ML-DFT (r2SCAN) gives InBi4Sb (P4/mmm) a formation energy of 0.1 eV/atom.
ML-DFT (r2SCAN) predicts that monoclinic La<sub>2</sub>Sc<sub>4</sub>O<sub>9</sub> (C2/m) has a formation energy of -3.8 eV/atom.
ML-DFT (r2SCAN) gives orthorhombic KGe<sub>9</sub>Si<sub>4</sub> (Pmma) a formation energy of 0.0 eV/atom.
ML-DFT (r2SCAN) predicts that orthorhombic Sc<sub>4</sub>SnBiN (Cmcm) has a formation energy of -1.1 eV/atom.
ML-DFT (r2SCAN) gives tetragonal VNi<sub>3</sub>Pt<sub>12</sub> (P4/mmm) a formation energy of -0.2 eV/atom.
ML-DFT-PBEsol gives rhombohedral cesium tetrafluoroaluminate (R-3m) a formation energy of -3.4 eV/atom.
ML-DFT (r2SCAN) predicts that monoclinic Pb<sub>7</sub>C<sub>2</sub> (C2/m) has a formation energy of 0.1 eV/atom.
ML-r²SCAN+rVV10 gives triclinic C<sub>7</sub>H<sub>6</sub>ClNO<sub>2</sub> (P-1) a formation energy of -0.2 eV/atom.
ML-DFT (r2SCAN) gives Ti2RhSi2 (P4/mbm) a formation energy of -0.9 eV/atom.
ML-r²SCAN+rVV10 gives tetragonal Sr<sub>3</sub>Zn<sub>3</sub>Fe<sub>3</sub>Sb<sub>16</sub>Pd<sub>5</sub> (P4/nmm) a formation energy of -0.4 eV/atom.
ML-r²SCAN+rVV10 gives monoclinic PtGa<sub>2</sub>SiS<sub>6</sub> (C2) a formation energy of -0.7 eV/atom.
ML-DFT (r2SCAN) predicts that CaYNi2As2 (P-3m1) has a formation energy of -1.1 eV/atom.